# Output of a DFT surrogate for real and hypothetical materials (not calculations)

[ML-r2SCAN with hybrid band edges] a-Ca0.6Sr0.4O/germanium interface (remark: a learned potential made the glass; this method failed a lab check): band offset CBM(Ca0.6Sr0.4O1) − CBM(Ge) = 1.92 eV